# Values estimated by a neural network (not calculations)

Calculations on C17H12BrFN2S2 (P-1) with ML-HSE yield a predicted band gap of 3.34 eV. With an ML model of a dielectric-dependent hybrid+SOC, we obtain for a β-Al0.75In0.25GaO3/β-(Al0.625Ga0.375)2O3 heterostructure, pseudomorphic on β-Al1.5In0.25Ga0.25O3(010) (remark: this method failed a lab check) a CBO (β-Al1.25Ga0.75O3 − β-Al0.75In0.25GaO3) of 0.86 eV. With ML-r²SCAN, we obtain for sulfur trioxide (P6cc) a bulk modulus K of 13.9 GPa. With ML-r2SCAN+rVV10 with HSE06 band edges, we obtain for CaSO4 (100) covered by KF (100) a VBO (KF − CaSO4) of -0.30 eV. Calculations on the (100) surface plane of diindium pentatelluride (I4/m) (from the bulk band edges) with ML-HSE yield an ionization potential (IP) of 6.07 eV. With ML-r²SCAN, we obtain for glassy Sr0.56Al0.34La0.1O1.22 (remark: a learned potential made the glass) an E_form of -3.14 eV atom⁻¹. Calculations on Ni (111)/single-layer WS2 with ML-r2SCAN+rVV10 yield a work per unit area to rigidly separate the interface of 1.23 J/m2. Calculations on Cs2CaPdCl6 (I4/mmm) with ML-r2SCAN and r2SCAN+rVV10 yield an ε_inf of 3.35. With ML-GGA-PBEsol, we obtain for the (10-1) surface plane of Nb2Ge5N9 (C2/m) a γ_surf of 0.77 J/m2. With an ML model of the study of a defect (r2SCAN, against HSE06's band edges, with one trapped carrier's self-interaction removed), we obtain for a H interstitial defect in α-magnesium sesquicarbide (remark: further charges may be stable) a formation energy of the defect with the Fermi level at mid-gap, under growth conditions that favour it of 1.56 eV. With ML-r²SCAN, we obtain for glassy Ga0.5Mg0.29Al0.14Ti0.07O1.39 (remark: a learned potential made the glass) an E_form of -2.60 eV atom⁻¹. Calculations on glassy Si0.77Bi0.23O1.89 with ML-r2SCAN with HSE06's shift (remark: a learned potential made the glass; this method failed a lab check) yield a predicted E_g (Tauc) of 4.77 eV. Calculations on Tl3Ca2PaTe6 (C2/m) with ML-r2SCAN+rVV10 yield a valence-band hole effective mass of 0.52 m_0. Calculations on La2TiTe4Se (Pnma) with ML-r2SCAN+rVV10, quasi-harmonic to first order yield a r²SCAN orientation-averaged coefficient of linear thermal expansion at room temperature of 14.4 ×10⁻⁶ K⁻¹. Calculations on Al2B (P-1) with ML-GGA-PBEsol yield an electron-phonon resistivity at 300 K of 5.6 micro-ohm cm. Calculations on Sr4LaGdTe2Cl10 (Pca21) (temperature: 300) with ML-r²SCAN yield an average LTC at room temperature excluding isotope scattering, from r2SCAN Boltzmann transport calculations of 0.63 W/(m·K).